Machine-learning estimates, not calculations

Compound  Method  Remark  Result
LaLuO3(100) grown on CuBSe2(101)  ML-r2SCAN+rVV10  -  work of interfacial separation 1.1 J m-2
Nb4AlC3(0001) grown on TaRu(101)  ML-r2SCAN+rVV10  -  work of interfacial separation 4.66 J m-2
BaMg2P2(0001) grown on LiCl(100)  ML-r2SCAN+rVV10  -  work of interfacial separation 0.52 J m-2
ZnO(11−20) with a CuZn(110) overlayer  ML-r2SCAN+rVV10  this method failed a lab check: a work of adhesion's change between two substrates  work of separation (WoS) 1.26 J m-2
MoSi2(001) grown on NaYS2(10-14)  ML-r2SCAN+rVV10  this method failed a lab check: work of separation  work of interfacial separation 0.74 J m-2
TiSb2(110) grown on SiO2(101) (P41212)  ML-r2SCAN+rVV10  this method failed a lab check: work of separation  work of interfacial separation 2.13 J m-2
tungsten carbide-type TaN(10−10) with an Ir(111) overlayer  ML-r2SCAN+rVV10  this method has passed no lab check, and failed one on pairs that react  work of separation (WoS) 2.67 J m-2
Sn(101) grown on BaWO4(101)  ML-r2SCAN+rVV10  this method failed a lab check: work of separation  work of interfacial separation 0.36 J m-2
P63/mmc Be(10-10) on P4/mbm YB4(001)  ML-r2SCAN+rVV10  -  work of interfacial separation 2.93 J m-2
tetragonal MoO2(100) grown on GaP(110)  ML-r2SCAN+rVV10  this method failed a lab check: work of separation  work of interfacial separation 0.74 J m-2
BeSe(110) grown on PtS(101)  ML-r2SCAN+rVV10  -  work of interfacial separation 0.44 J m-2
ScS(100) grown on Hf5Si3(10-10)  ML-r2SCAN+rVV10  -  work of interfacial separation 2.23 J m-2